Estimated by a model fitted to DFT

compound; theory; remark; result
Ti2AlC(0001)/LaN(100); ML-predicted r2SCAN+rVV10; this method failed a lab check: work of separation; work of separation per unit area 2.48 J m-2
Im-3m W(110) on Im-3 CoSb3(110); ML-predicted r2SCAN+rVV10; this method failed a lab check: work of separation; work of separation per unit area 3.29 J m-2
WSi-ended W5Si3-structured W5Si3(110)–RuAl(110) interface; ML-predicted r2SCAN+rVV10; this method has passed no lab check, and failed one on pairs that react; interface separation energy 4.78 J m-2
CaMgC2O6(21-34)/Sn2S3(001); ML-predicted r2SCAN+rVV10; -; work of separation per unit area 0.31 J m-2
P63mc ZnS(10-10) [4H polytype] on R-3m UO2F2(0001); ML-predicted r2SCAN+rVV10; -; work of separation per unit area 0.18 J m-2
F-43m TmNiSb(100) on P4/nmm BaHBr(001); ML-predicted r2SCAN+rVV10; -; work of separation per unit area 0.88 J m-2
TiAl(001)/hexagonal NbN(10-11); ML-predicted r2SCAN+rVV10; -; work of separation per unit area 4.29 J m-2
Fm-3m Co2MnSi(111) on P2/c ZnWO4(010); ML-predicted r2SCAN+rVV10; this method failed a lab check: work of separation; work of separation per unit area 1.43 J m-2
ScNi2(111)/Ge(111); ML-predicted r2SCAN+rVV10; this method failed a lab check: work of separation; work of separation per unit area 2.77 J m-2
Nb2B3(010)/MgF2(110); ML-predicted r2SCAN+rVV10; this method failed a lab check: work of separation; work of separation per unit area 0.87 J m-2
Sc5Si3(0001)/MgAu(111); ML-predicted r2SCAN+rVV10; -; work of separation per unit area 3 J m-2
AuSn(10-10)/SrSn2As2(0001); ML-predicted r2SCAN+rVV10; -; work of separation per unit area 0.63 J m-2